Surrogate-model predictions

CuAu(101) on Sn-ended SrSnO3(010) (orthorhombic perovskite structure) by ML-r²SCAN+rVV10 (remark: this method failed a lab check: a work of adhesion's change between two substrates) → work of separation 1.3 J/m²
tetragonal Ga2Te5(121)/tetragonal BaZrN2(001) by ML-r²SCAN+rVV10 → work of separation 0.7 J/m²
cubic MgSc2S4(110)/orthorhombic YF3(010) by ML-r²SCAN+rVV10 → work of separation 0.68 J/m²
cubic VN(100)/cubic InSb(100) by ML-r²SCAN+rVV10 (remark: this method failed a lab check: work of separation) → work of separation 0.76 J/m²
TiSi2(021) [Cmcm]/tetragonal Pt2Si(101) by ML-r²SCAN+rVV10 → work of separation 2.68 J/m²
orthorhombic W2C(010)/hexagonal PbI2(0001) by ML-r²SCAN+rVV10 (remark: this method failed a lab check: work of separation) → work of separation 1.26 J/m²
V(110)/RuO2(110) stack by ML-r²SCAN+rVV10 (remark: this method has passed no lab check, and failed one on pairs that react) → work of separation 5.86 J/m²
Fm-3m TbTe(100) on Cmce Ba5Sb4(100) by ML-r²SCAN+rVV10 (remark: this method failed a lab check: work of separation) → work of separation 0.81 J/m²
trigonal SrSb2O6(11-20)/rhombohedral LiRhO2(0001) by ML-r²SCAN+rVV10 → work of separation 1.09 J/m²
hexagonal GaN(11-20)/cubic C(111) by ML-r²SCAN+rVV10 → work of separation 3.69 J/m²
tetragonal RuO2(110)/tetragonal CoSn2(100) by ML-r²SCAN+rVV10 → work of separation 1.71 J/m²
cubic LiTl(111)/hexagonal SrPd5(0001) by ML-r²SCAN+rVV10 → work of separation 2.88 J/m²
hexagonal CuS(0001)/trigonal AlPO4(0001) by ML-r²SCAN+rVV10 (remark: this method failed a lab check: work of separation) → work of separation 0.73 J/m²
P213 RhSi(100) on Fm-3m Ni(110) by ML-r²SCAN+rVV10 → work of separation 4.2 J/m²
cubic GaAs(100)/tetragonal Pb2ZrTiO6(110) [perovskite (100)] by ML-r²SCAN+rVV10 → work of separation 1.27 J/m²
hexagonal YCu5(0001)/cubic Ag(100) by ML-r²SCAN+rVV10 → work of separation 2.54 J/m²
cubic Ca(110)/hexagonal ScB2(11-20) by ML-r²SCAN+rVV10 → work of separation 2.19 J/m²
Pmmn RuB2(110) on P6/mmm YbSi2(10-11) by ML-r²SCAN+rVV10 → work of separation 2.52 J/m²
Fm-3m LaS(100) on Fm-3m Co2MnSi(111) by ML-r²SCAN+rVV10 → work of separation 2.26 J/m²
cubic TaN(100)/tetragonal Na4OI2(001) by ML-r²SCAN+rVV10 (remark: this method failed a lab check: work of separation) → work of separation 0.45 J/m²
I4/mcm Co2B(110) on P4/mmm NbRu(110) by ML-r²SCAN+rVV10 → work of separation 5.62 J/m²
orthorhombic SrGd2O4(001)/cubic LiZnP(110) by ML-r²SCAN+rVV10 → work of separation 0.73 J/m²
cubic Li(100)/orthorhombic Ru2Si(100) by ML-r²SCAN+rVV10 → work of separation 2.84 J/m²
cubic Mo(100)/tetragonal CrO2(100) by ML-r²SCAN+rVV10 → work of separation 3.22 J/m²